Task: estimate the ML-r2SCAN+D3 result for a-Ge13Se71Te16 (remark: a learned potential made the glass).
Answer: predicted band gap excluding tail states 1.43 eV

Task: estimate the ML-r2SCAN result for CaCrRuP2 (I-4m2).
Answer: ħω_p 3.28 eV

Task: estimate the ML-r2SCAN result for (Ta,W)Ox-inserted amorphous SiO2/HfO2 (inserted cations: 75% Ta, 25% W) (remark: a learned potential made the glass; this method failed a lab check; the HfO2 is largely crystalline).
Answer: change in threshold voltage -0.226 V

Q: What does ML-r2SCAN give for Np2Pt2In (P4/mbm)?
A: The bulk modulus is 102 GPa.

Task: estimate the ML-r2SCAN result for (B,Sc)Ox-inserted amorphous SiO2/HfO2 (inserted cations: 75% B, 25% Sc) (remark: a learned potential made the glass; this method failed a lab check; the HfO2 is largely crystalline).
Answer: change in threshold voltage -0.187 V

Task: estimate the ML-r2SCAN+rVV10 result for Sc15TiTcTe8 (P4/nmm).
Answer: predicted electronic band gap 0.00 eV

Task: estimate the ML-r2SCAN+rVV10 with HSE06 band edges result for interstitial cesium (Cs_i) in RbCsS (Pnma) (remark: further charges may be stable).
Answer: trap level Et − Ev (+1/0) 3.17 eV

Task: estimate the ML-r2SCAN+rVV10 result for a-Si59Ca41 (remark: a learned potential made the glass).
Answer: ΔE_form -0.27 eV/atom

Q: What does ML-HSE06 give for the (100) face of In2TiO5 (Pnma) (from the bulk band edges)?
A: The IP is 8.09 eV.

Task: estimate the ML-r2SCAN result for a-Ta0.47Si0.45Y0.08O1.736N0.306 (remark: a learned potential made the glass).
Answer: energy of formation per atom -2.67 eV/atom

Task: estimate the ML-r2SCAN result for the (010) face of Lu8Hf3Se18 (Cm) (from the bulk band edges).
Answer: IP 5.70 eV

Task: estimate the ML-HSE06 result for a-Sb7Si8As8S77 (remark: a learned potential made the glass).
Answer: predicted band gap excluding tail states 2.75 eV

Q: What does ML-HSE06 give for a fluorine monovacancy (V_F) in InAlF6 (Cc) (remark: further charges may be stable)?
A: The trap level Et − Ev (0/-1) is 5.96 eV.

Q: What does ML-HSE06 give for amorphous 64.9SiO2–18.2La2O3–16.9Y2O3 (mol%) (remark: a learned potential made the glass)?
A: The predicted gap with tail states is 5.72 eV.

Q: What does ML-r2SCAN+U+rVV10 on a learned potential's paths give for Mn migration by the vacancy mechanism in Na2MnCl5 (Cmcm) (charge: 1, path: the easiest)?
A: The migration energy ΔEm is 0.97 eV.

Task: estimate the ML-r2SCAN with HSE06 band edges result for the silicon(111)/manganese antimonide interface, with interfacial Te (remark: this method failed a lab check).
Answer: Schottky barrier to the conduction band 0.28 eV

Q: What does ML-r2SCAN give for a single vanadium impurity atom in Pt (Fm-3m)?
A: The solution enthalpy referenced to the pure solute element is -2.62 eV.

Q: What does ML-r2SCAN give for amorphous La76Si24 oxide (remark: a learned potential made the glass)?
A: The static k value is 20.8.

Task: estimate the ML-r2SCAN with HSE06 band edges result for Dy on Mn's site in CaMn9Ga12S27 (P1) (in the growth that favours it most) (remark: further charges may be stable).
Answer: ΔHf (EF = E_VBM + Eg/2) 1.05 eV

Q: What does ML-r2SCAN give for a single magnesium impurity atom in Zr (P6_3/mmc)?
A: The solution enthalpy referenced to the pure solute element is 0.23 eV.

Q: What does ML-r2SCAN give for Y6MnSn2Te14 (P3)?
A: The shear modulus is 18.1 GPa.

Task: estimate the ML-r2SCAN+rVV10 result for LiIn3P2S2 (P-1).
Answer: shear modulus 21.1 GPa

Q: What does ML-r2SCAN give for the (001) face of Ra2O(OH)2 (C2/m)?
A: The IP is 3.67 eV.

Q: What does ML-r2SCAN+rVV10 with HSE06 band edges give for Fm-3m Co2MnSi(110) on Pca21 ZrO2(100) (remark: this method failed a lab check)?
A: The Schottky barrier to the conduction band is 1.57 eV.

Q: What does ML-r2SCAN give for a neutral carbon monovacancy (V_C) in Hf5TaC4 (C2/m) (under carbon-rich conditions)?
A: The defect formation energy is 2.28 eV.

Q: What does ML-r2SCAN with HSE06 band edges give for a tellurium-on-bromine substitution (Te_Br) in Cu3P4S3Br3 (Pnma) (remark: further charges may be stable)?
A: The trap level Et − Ev (0/-1) is 1.44 eV.

Q: What does ML-r2SCAN+rVV10 give for a-C71H29 (ρ = 1.680 g/cm³) (remark: a learned potential made the glass)?
A: The ΔE_form is 0.26 eV/atom.

Q: What does ML-r2SCAN+rVV10 with HSE06 band edges give for a selenium monovacancy (V_Se) in CdBe4Te4Se (Imm2) (growth conditions giving the lowest defect formation energy) (remark: further charges may be stable)?
A: The ΔHf (EF = E_VBM + Eg/2) is 1.52 eV.

Q: What does ML-r2SCAN give for NbFeIr6 (P4/mmm)?
A: The ħω_p is 4.78 eV.

Q: What does ML-HSE06 give for a phosphorus monovacancy (V_P) in CaP3 (C2/m) (remark: further charges may be stable)?
A: The trap level Et − Ev (+1/0) is 0.67 eV.

Task: estimate the ML model of the study of a defect (r2SCAN, against HSE06's band edges) result for a tin-on-vanadium substitution (Sn_V) in Zn6VO4(PO4)3 (P1) (remark: further charges may be stable).
Answer: E_form (mid-gap Fermi level, growth conditions favoring the defect) 2.36 eV

Task: estimate the ML-r2SCAN+rVV10 result for selenium(10-10) on a gallium arsenide (110) substrate (remark: this method failed a lab check).
Answer: work of separation 0.40 J/m²